Calculated results with some random noise added

approximate HSE06 predicts that the nearest-neighbour pair of substitutional Sn on the Zn site and the V_Zn defect in wurtzite ZnO in P63mc has an energy of the +1/0 transition above the valence band top of 0.38 eV.
approximate HSE06 gives Al on Zr's site next to W on Hf's site in Hf0.5Zr0.5O2 in hafnia's polar orthorhombic form, with Hf and Zr in alternate (001) planes a +2/+1 level relative to the VBM of 0.48 eV.